ML estimates for real and hypothetical materials (not first-principles results)

Compound  Symmetry  Functional  me* (∥ ab) [m_e]
Ra2CuO2Re  R-3m  ML-r2SCAN+rVV10  0.7
H₆O₁₂ScV₃  P4/mbm, no. 127  ML-r2SCAN meta-GGA  5
Lu2La4S9  P-3c1  ML-r2SCAN meta-GGA  2.4
AsFeMnO₆  P-31c, no. 163  ML-r2SCAN+U  2.3
MgGeF6  P312  ML-r2SCAN meta-GGA  0.6
F₂₄GaSr₃Tl₃Y₄  P312, no. 149  ML-r2SCAN meta-GGA  1.6
AsCsMg  P4/nmm, no. 129  ML-r2SCAN+rVV10  0.27
Ba₅Cl₂O₉Ru₂  P6₃/mmc, no. 194  ML-r2SCAN meta-GGA  4